# Learned estimates of DFT results for known or invented materials (not first-principles results)

ML-DFT (r2SCAN) predicts that Ni2RuPt [I-4m2] has a shear modulus of 118 GPa. ML-DFT (r2SCAN) predicts that the (120) face of Hf<sub>3</sub>In<sub>2</sub>Ga [Pbcm] has an adsorption energy of H by r2SCAN of -1.04 eV. ML-r2SCAN+rVV10 gives the (10-13) face of Ge<sub>2</sub>Se<sub>3</sub> [P-3m1] a surface energy of 0.28 J/m2. ML-DFT (r2SCAN) predicts that Ca<sub>8</sub>As<sub>3</sub>Se<sub>4</sub> [C2/m] has an energy of formation of -1.80 eV/atom. ML-DFT (r2SCAN) predicts that Sn in dilute solid solution in face-centered tetragonal indium metal has a heat of solution from its element of 0.41 eV. ML-DD-RSH-CAM gives a missing As atom in CaAs<sub>2</sub> [I4<sub>1</sub>22] (remark: further charges may be stable) a transition level above valence band (+1/0) of 1.09 eV. ML-DFT (r2SCAN) predicts that Hf3AlCo8 [R3m] has a bulk modulus of 179 GPa. ML-DFT (PBEsol) gives LiTiCu2 [Fm-3m] a bulk modulus of 108 GPa. ML-DFT (r2SCAN) predicts that palladium in aluminum at 450 K has a free energy of segregation to grain boundaries of -0.39 eV. ML-DFT (r2SCAN) gives La<sub>3</sub>TaO<sub>7</sub> [Ccce] an estimated band gap of 4.10 eV. ML-DFT (r2SCAN) predicts that the (10-12) face of V<sub>2</sub>Mn<sub>3</sub>Al [P-3m1] has a work function of 4.55 eV. ML-hybrid DFT (HSE06) gives SrYMn<sub>4</sub>P<sub>4</sub> [P4/mmm] an estimated band gap of 0.00 eV.